Machine-learning estimates for real and hypothetical materials (not calculations).

Formula	Symmetry	Method	Result
Ca3CoSi3	Cmcm	ML-r²SCAN	bare plasma frequency ωpl 2.16 eV
Y-Zn-Ni-Pd compound Y2Zn5Ni3Pd3	C2/m, #12	ML-r²SCAN	bare plasma frequency ωpl 4.13 eV
Ta-Ru-Au compound TaRu6Au5	Cmmm, #65	ML-r²SCAN	bare plasma frequency ωpl 4.04 eV
Ba3Nb2O6N	I4/mmm	ML-r²SCAN	bare plasma frequency ωpl 2.89 eV
La-Mg-Sn compound LaMgSn4	P6/mmm, #191	ML-r²SCAN, from the Fermi surface	mean plasma energy ħω_p 5.55 eV
Ag-Zn-Al compound Ag12ZnAl3	P4/mmm, #123	ML-r²SCAN	bare plasma frequency ωpl 7.83 eV
Ce-Mg-Al compound Ce6MgAl5	Cmmm, #65	ML-r²SCAN	bare plasma frequency ωpl 1.75 eV
rhodium gallium silicide (Rh2GaSi)	P2_1/c, #14	ML-r²SCAN	bare plasma frequency ωpl 3.33 eV
Zr-Ag-Au compound Zr4AgAu3	P4mm, #99	ML-r²SCAN	bare plasma frequency ωpl 3.85 eV
Ra3Al2NiHg3Ru	Fm-3m	ML-r²SCAN	bare plasma frequency ωpl 2.59 eV
HfNbNiSi2	C2/m	ML-r²SCAN	bare plasma frequency ωpl 2.78 eV
Ca-Rh-Mg compound Ca4RhMg2	Cmc2_1, #36	ML-r²SCAN	bare plasma frequency ωpl 2.96 eV
Ta8CrB7Pt14	P-3m1, #164	ML-r²SCAN	bare plasma frequency ωpl 2.83 eV
Ca7Ir2Rh8Au7	Fd-3m	ML-r²SCAN	bare plasma frequency ωpl 2.52 eV
TePd3Pt3C2S3	Imm2, #44	ML-r²SCAN	bare plasma frequency ωpl 2.29 eV
barium cobalt boride (BaCo4B)	P4_2/mnm, #136	ML-r²SCAN	bare plasma frequency ωpl 2.56 eV
titanium gallium nitride (Ti10Ga6N)	P-31m, #162	ML-r²SCAN	bare plasma frequency ωpl 2.03 eV
NaPdCa2S4	Cmcm	ML-r²SCAN	bare plasma frequency ωpl 1.77 eV
V-Cr-Ni compound VCr5Ni6	Cmmm, #65	ML-r²SCAN	bare plasma frequency ωpl 3.12 eV
Ca-Mg-Ir compound Ca4MgIr	C2/c, #15	ML-r²SCAN	bare plasma frequency ωpl 2.78 eV
CoNi18Sn2Pd3	Cm	ML-r²SCAN	bare plasma frequency ωpl 4.07 eV
tungsten silicide (WSi5)	P-62m, #189	ML-r²SCAN	bare plasma frequency ωpl 3.59 eV
Ca-In-Al compound Ca5InAl5	P-6m2, #187	ML-r²SCAN	bare plasma frequency ωpl 2.84 eV
Sc-Ti-W-Pt compound ScTiWPt	F-43m, #216	ML-r²SCAN	bare plasma frequency ωpl 4.44 eV